Rough figures, taken from calculations and perturbed at random.

Evaluating the migration energy in the (0 0 1) plane for La(i) diffusion in hexagonal tungsten diselenide (WSe2) (No. 194, bulk 2H, q = +3) (remark: r2SCAN's barrier changed by -0.38 eV from the smaller supercell to the larger, so it may not be converged in the cell's size) with approximate r²SCAN gives about 1.47 eV.
Property: upper limit of the migration energy for three-dimensional diffusion; system: H(i) diffusion in rhombohedral yttrium oxyfluoride (YOF) (No. 166, rhombohedral, q = +1); approximate r²SCAN value: 1.76 eV.
This section concerns C in place of As at the interface of Al0.5Ga0.5As on GaAs(001) (1.56×10¹⁴ per cm²), whose ΔE (substituting for As in Al0.5Ga0.5As atomic layer 2, relative to the main interface site) in approximate HSE is 0.0 eV.
Turning to diffusion of O-site F via O vacancies in tetragonal strontium titanate (SrTiO3) (No. 140, tetragonal, q = +3) (remark: The guest and the vacancy have formal charges of one sign, so they may repel, and be kept together only by the definition), the approximate r²SCAN migration energy (Em) for three-dimensional transport amounts to about 0.82 eV.
The approximate r2SCAN (VASP, relaxed, force limit: 0.01, spin orbit: False) prediction for the ΔSBH for electrons of Sb for Si in plane 1 (site 3, with 4 Ti and 3 Si as neighbours) at a contact of amorphous Ti0.62Si0.38 on Si, sample 2 is about -0.34 eV.
With exchange and correlation described by approximate HSE, the (+/0) thermodynamic transition level below the conduction band edge for a B atom occupying a Ga lattice site adjacent to interstitial Ga in wurtzite gallium nitride (No. 186) is about 0.05 eV.
This section concerns the Si(110)/V2Ga5 interface (remark: this method failed its lab check), whose n-SBH in approximate r2SCAN with HSE06 band edges is 0.7 eV.
Note on arsenene on WSTe: conduction-band offset (top layer minus the bottom layer) with approximate r2SCAN+rVV10 with HSE06 band edges is about -0.9 eV.
Method: approximate r2SCAN+rVV10 with HSE06 band edges; property: valence-band offset (bottom layer minus the top layer); structure: a vertical PdS2/ZrSe2 heterostructure of monolayers (remark: this method failed a lab check: barrier for holes); value: about -0.2 eV.
Using approximate r²SCAN, we find that the (3+/+) thermodynamic transition level above the valence band edge for a Ga atom occupying an Al lattice site adjacent to a N atom occupying an O lattice site in theta-alumina is -1.0 eV.
The approximate HSE06 (Ansatz, on a learned potential's structure, coarse mesh) ΔE_seg per defect for the Rh Σ11(332) grain boundary with C at interstitial site 1 is about -0.19 eV.
Turning to a substitutional Be impurity adjacent to a substitutional Si impurity in cubic carbon (C) (No. 227), the approximate HSE Eb for (Be(C)-Si(C))[0] formed from Be(C)[0] + Si(C)[0] (energy released on pairing) amounts to about 3.10 eV.
In this work, the conduction-band offset (film minus the substrate) for Cmcm Sr3Sn2O7(100) on top of R-3m NaHoS2(10-14) (remark: 4f levels left out) at the approximate r2SCAN+rVV10 with HSE06 band edges level is about -1.18 eV.
Note on Ge on La's site next to Si on La's site in hexagonal La2O3 (P-3m1): Eb for (Ge(La)-Si(La))[2-] formed from Ge(La)[3-] + Si(La)[+] (energy released on pairing) with approximate HSE is about 0.70 eV.
With approximate r²SCAN, the (-/2-) thermodynamic transition level above the valence band edge for a vacancy on the O sublattice in monoclinic hafnium oxide is 4.6 eV.
